Approximate values: calculated results with some random noise added.

Entry for Si migration by the interstitial mechanism in AlN (P63mc, wurtzite, charge 0): approximate r²SCAN migration barrier (within the (0 0 1) plane) = about 0.83 eV.
The migration barrier (in all three dimensions) for Ge(i) diffusion in GaAs (gallium arsenide) (q=+2), according to approximate HSE, is 1.5 eV.
Here the migration barrier (in all three dimensions) for Sn(i) diffusion in LaAlO3 (lanthanum aluminate) (R-3c, rhombohedral, rhombohedral, q=+4) (remark: In r2SCAN a form with the displaced host atom further from the guest, or the host further rearranged, lies up to 0.5 eV below the lowest compact form) is given by approximate HSE as 2.9 eV.
Note on Ag(i) diffusion in TiO2 (titanium dioxide) (P42/mnm, tetragonal, rutile, q=+2, unpaired electrons: 1) (remark: The test that the top is a first-order saddle didn't settle): migration barrier (along [0 0 1]) with approximate r²SCAN is 0.24 eV.
Applied to Au(i) diffusion in AlAs (aluminum arsenide) (q=-1), approximate HSE gives the migration barrier (in all three dimensions) as 1.25 eV.
The value we adopt for the approximate HSE migration barrier (in all three dimensions) of Co(i) diffusion in ordered Si0.5Ge0.5 (F-43m, cubic, ordered zinc-blende, q=0, unpaired electrons: 1) (remark: The lowest form's or the saddle's largest moves, in the smaller cell and then in HSE06, add up to over 0.8 Å, so HSE06's value is less sure; In HSE06 the form with 3 unpaired electrons is 0.11 eV lower, and its own barrier is 0.89 eV) is about 0.51 eV.
Note on O migration by the vacancy mechanism in AlN (P63mc, wurtzite, on N's site, paired with a vacancy of N, charge +2) (remark: The guest and the vacancy have formal charges of one sign, so they may repel, and be kept together only by the definition): migration barrier (within the (0 0 1) plane) with approximate r²SCAN is 4.88 eV.
Q: What is the approximate r²SCAN migration barrier (along [0 1 0]) for diffusion of oxygen-site fluorine via oxygen vacancies in Ga2O3 (gallium oxide) (C2/m, monoclinic, β-phase, q=+3) (remark: The guest and the vacancy have formal charges of one sign, so they may repel, and be kept together only by the definition)? A: 0.62 eV.
Note on Al(i) diffusion in YF3 (yttrium fluoride) (Pnma, orthorhombic, orthorhombic, q=+1): migration barrier (along [0 1 0]) with approximate r²SCAN is about 1.1 eV.
Turning to Br(i) diffusion in WSe2 (tungsten diselenide) (P63/mmc, hexagonal, bulk 2H, q=-1) (remark: r2SCAN's barrier changed by -0.36 eV from the smaller supercell to the larger, so it may not be converged in the cell's size), the approximate r²SCAN migration barrier (within the (0 0 1) plane) amounts to 1.33 eV.
The entry for diffusion of tin-site aluminum via tin vacancies in SnO2 (tin dioxide) (P42/mnm, tetragonal, rutile, q=-5) (remark: The guest and the vacancy have formal charges of one sign, so they may repel, and be kept together only by the definition) records the approximate HSE migration barrier (in all three dimensions) as about 1.80 eV.
In the case of diffusion of silicon-site gallium via silicon vacancies in SiC (silicon carbide) (P63mc, hexagonal, 4H, q=-2, unpaired electrons: 3) (remark: The lowest form has the vacancy as far from the guest as the definition allows, so they may repel, and be kept together only by the definition; At the lowest form or the saddle a carrier is only weakly bound, and spreads over much of the supercell; If the spin changes on the way, to 1 unpaired electrons, the barrier in r2SCAN could be as low as 3.64 eV; If the spin changes on the way, to 1 unpaired electrons, the barrier in HSE06 could be as low as 3.52 eV), the migration barrier (within the (0 0 1) plane) from approximate HSE is about 3.93 eV.
Q: What is the approximate HSE migration barrier (along [0 0 1]) for Ca(i) diffusion in ZrSiO4 (zirconium silicate) (I41/amd, tetragonal, zircon-type, q=+2)? A: about 0.55 eV.
The approximate r²SCAN number for the migration barrier (in all three dimensions) of Ag(i) diffusion in In2O3 (indium oxide) (Ia-3, cubic, bixbyite, q=+1) is 1.0 eV.
The migration barrier (in all three dimensions) for diffusion of zinc-site copper via zinc vacancies in ZnTe (zinc telluride) (q=-3) (remark: The guest and the vacancy have formal charges of one sign, so they may repel, and be kept together only by the definition), according to approximate HSE, is 1.37 eV.
